Learned estimates of DFT results for possibly hypothetical materials (not first-principles results)

When the point defect Va_Ag^× in AgInSe2 [No. 122] (Ag-rich) is calculated with ML-r2SCAN+rVV10, the unrelaxed formation energy is 0.92 eV. When Ba13Bi3P4 [C2/m] is calculated with ML-r2SCAN+rVV10, the mean sound speed is 1.56 km/s. We ran ML-HSE on Ca9As2S6 [No. 162] and found that its estimated least direct gap is 1.83 eV. We ran ML-r2SCAN+U+rVV10 on CsGe4NCl6 [No. 6] and found that its estimated least direct gap is 2.57 eV. When Ta3W13 [P-3c1] is calculated with ML-r²SCAN, the interband ε2 (1.25 eV) is 32.9. When Y3In6Ge3Pt11 [No. 115] is calculated with ML-r²SCAN, the reflectance (633 nm) is 55.5 %. When Hg2SnSiP4 [No. 8] is calculated with ML-r²SCAN, the largest harvesting figure is 0.80 GPa. We ran ML-r²SCAN on GaCu3 [No. 187] and found that its colour CIELAB (L*) is 86.5. We ran ML-r²SCAN on ScAu5Zn4 [P4/mmm] and found that its Young's modulus is 79 GPa. When Co3MgPdPtCu4 [No. 166] is calculated with ML-r²SCAN, the size of the spin polarisation at Fermi level is 19.1 %. We ran ML-r2SCAN+rVV10 on C9H12IrN2O7 [No. 2] and found that its distance to the next conduction band of its spin is 0.13 eV. When TePbO2 [No. 123] is calculated with ML-r²SCAN, the reflectance (450 nm) is 28.9 %. We ran ML-r²SCAN on La3Zn9Al2 [No. 71] and found that its reflectance (633 nm) is 62.5 %. When ScZr8 [No. 191] is calculated with ML-r²SCAN, the Young's modulus is 123 GPa. When Rb3Lu2RhO6 [No. 12] is calculated with ML-r2SCAN shifted to the HSE06 gap, the birefringence at long wavelengths is 0.118. When CaZnTc8Rh5 [No. 47] is calculated with ML-r²SCAN, the hydrostatic bulk modulus is 211 GPa.